Neural-network predictions for materials that may not exist (not calculations)

Formula  Method  Grain-boundary segregation free energy ΔG_seg [eV]
Ag(Mn) alloy at 700 K  ML-r²SCAN  -0.01
Ru(C) alloy at 750 K  ML-r²SCAN  -1.05
Cu(Y) alloy at 400 K  ML-r²SCAN  -1.47
Au(Zr) alloy at 650 K  ML-r²SCAN  -0.19
Co(S) alloy at 450 K  ML-r²SCAN  -1.09
Mo(Mn) alloy at 550 K  ML-r²SCAN  -0.40
W(C) alloy at 400 K  ML-r²SCAN  -2.82
Au(Se) alloy at 600 K  ML-r²SCAN  -0.47
Mo(V) alloy at 400 K  ML-r²SCAN  -0.05
Ir(C) alloy at 500 K  ML-r²SCAN  -1.23
Ti(N) alloy at 650 K  ML-r²SCAN  -0.06
Y in Al at 550 K  ML-r²SCAN  -0.93
Mo(Sr) alloy at 550 K  ML-r²SCAN  -2.24
Au(B) alloy at 600 K  ML-r²SCAN  -0.24
Cu(I) alloy at 450 K  ML-r²SCAN  -1.31
Al(Br) alloy at 500 K  ML-r²SCAN  -1.64
O in W at 800 K  ML-r²SCAN  -3.13
Mo(C) alloy at 700 K  ML-r²SCAN  -2.24
Se in Ru at 900 K  ML-r²SCAN  -1.18
Al(Ta) alloy at 800 K  ML-r²SCAN  -0.31
Al(I) alloy at 800 K  ML-r²SCAN  -1.76
Te in Cu at 500 K  ML-r²SCAN  -0.96
Ta(Mg) alloy at 500 K  ML-r²SCAN  -0.65
Cu(Fe) alloy at 600 K  ML-r²SCAN  -0.15
Cu(H) alloy at 750 K  ML-r²SCAN  -0.20
Rh(N) alloy at 750 K  ML-r²SCAN  -0.87
Mn in Ni at 800 K  ML-r²SCAN  -0.21
Au(Ti) alloy at 550 K  ML-r²SCAN  -0.14
Pb in Au at 750 K  ML-r²SCAN  -0.45
Mg in Al at 550 K  ML-r²SCAN  -0.32
I in Ta at 700 K  ML-r²SCAN  -1.23
Al(O) alloy at 550 K  ML-r²SCAN  -0.33